As for SmNO4, its ML-estimated static dielectric constant is 9. As for HfS1.91Te0.09, its ML-estimated band gap energy is 1.7 electron-volts. As for Rb2Sn0.91In0.09I5.91, its ML-estimated band gap energy is 1.4 electron-volts. As for Mg6Te4W3O20, its ML-estimated volume per atom is 14.3 Å³. As for AsI, its ML-estimated electron effective mass m_e* is 0.35 m₀. As for CaH6NSnCl3, its ML-estimated ionisation energy is 6.99 electron volts. As for Na0.2Ag0.8Cl, its ML-estimated elastic stiffness constant C11 is 44.3 GPa. As for MgP7, its ML-estimated incompressibility is 38.0 GPa.